formula  symmetry  system  method  remark  result
Y₄Ti₅NiGe₂  R3̄m  -  ML-r2SCAN  -  shear modulus 44.9 GPa
SnSe2  Fd-3m  (210) surface, from the bulk band edges  ML-HSE06  -  ionization potential 6.25 eV
YCo₂Al₈  C2/m  -  ML-r2SCAN  -  predicted band gap 0.00 eV
BaCu₂Sb₂  P4/nmm  -  ML-r2SCAN  -  resistivity at 300 K 21.5 μΩ cm
InBiP₂S₈  P1̄  -  ML-r2SCAN+rVV10  -  predicted band gap 2.03 eV
(Dy,Nd)O_x-inserted amorphous SiO₂/HfO₂ (inserted cations: 75% Dy, 25% Nd)  -  -  ML-r2SCAN  a learned potential made the glass; this method failed a lab check; the HfO2 is largely crystalline  threshold shift -0.440 V
amorphous Hf72Bi19Sr9 oxynitride with 54% N  -  -  ML-r2SCAN+rVV10  a learned potential made the glass  density 9.21 g/cm³
TeP2WO10  P212121  -  ML-HSE06  -  electronic permittivity 3.49
Ba₀.₅Pb₀.₅Zr₀.₂₅Ti₀.₇₅O₃/LaAl₀.₂₅Y₀.₇₅O₃ heterojunction, strained to SrTiO₃ (001)  -  -  an ML model of a dielectric-dependent hybrid with spin–orbit coupling  this method failed a lab check  hole barrier from the first layer into the second 0.77 eV
1T-PdTe₂(0001)/β-Zr₂N₂S(0001) interface  -  -  ML-r2SCAN+rVV10 with HSE06 band edges  this method failed a lab check  electron barrier 0.33 eV
InSnF₇  P2₁  (100)-oriented surface, from the bulk band edges  ML-HSE06  -  ionization potential 12.06 eV
KIn₂PTe₂  P4̄m2  -  ML-r2SCAN+rVV10  -  mean electron effective mass 0.156 electron masses
Ta₂Se/1L ZrS₂ contact  -  -  ML-r2SCAN+rVV10  -  unrelaxed work of separation 0.43 J/m²
crystalline Ti₃TaC₄ in contact with a-HfO₂, interfacial oxygen 4.5 nm⁻²  -  -  ML-r2SCAN  a learned potential made the glass  unrelaxed work of separation 3.40 J/m²
CaGa₅  I4/mcm  Ga/Ca site exchange, charge: 0  ML-r2SCAN  -  energy to exchange two nearby atoms 2.05 eV
Th₂Mn₃Al₂Fe₂H₆  P6₃/mmc  -  ML-r2SCAN  -  formation energy -0.28 eV per atom
AlGaAs (12.5% Al)/In₀.₆₈₇₅Al₀.₃₁₂₅As₀.₂₅P₀.₇₅ heterojunction, strained to InP (110)  -  -  ML-HSE06 with spin–orbit coupling  this method failed a lab check  hole barrier from the first layer into the second 0.49 eV
Sr3NiRu2O9  P63/mmc  neutral O vacancy, O-rich  ML-r2SCAN  -  formation energy 3.44 eV
SrMoO4  P2/c  -  ML-PBEsol+U  without LO-TO splitting  highest zone-center phonon frequency 896 cm⁻¹
NbSe₂/1L GaSe contact  -  -  ML-r2SCAN+rVV10 with HSE06 band edges  this method failed a lab check  electron barrier 2.16 eV
In₃OCl₇  Aea2  -  ML-GW (G₀W₀@r2SCAN)  -  predicted band gap 4.78 eV
defect chalcopyrite ZnIn₂Te₄(100)/kesterite Cu₂ZnGeTe₄(001)  -  -  ML-r2SCAN+rVV10 with HSE06 band edges  -  valence offset (film less substrate) -0.55 eV
AlCr in contact with a-ZrO₂, interfacial oxygen 4.5 nm⁻²  -  -  ML-r2SCAN  a learned potential made the glass  unrelaxed work of separation 3.03 J/m²
CdGeAsP  I2₁2₁2₁  -  ML-r2SCAN  without LO-TO splitting  highest zone-center phonon frequency 350 cm⁻¹
Ba3Lu2O5Se  P4/mmm  -  ML-r2SCAN  -  static dielectric constant 26.8
Mg2MnN2  C2/m  (20-3) surface  ML-r2SCAN  -  ionization potential 3.46 eV
Li₆SrHf₂Zr₂N₈  R3̄m  neutral N vacancy, N-rich limit  ML-r2SCAN  -  formation energy 3.90 eV
tungsten  -  Al as a dilute alloying solute  ML-r2SCAN  -  heat of solution from its element 0.02 eV
Mg3Al3CuNi2O9  R3m  -  ML-r2SCAN  -  hole mass 4.3 m_e
MoB₂O₆  P2/c  temperature: 300 K  ML-r2SCAN+U  -  isotopically pure lattice thermal conductivity 4.6 W/(m K)
amorphous As10Al9Ga7Se57S17  -  -  an ML model of a learned potential  -  density 3.84 g/cm³
gold  R3̄m  La as a dilute alloying solute  ML-r2SCAN+rVV10  -  heat of solution from its element -1.93 eV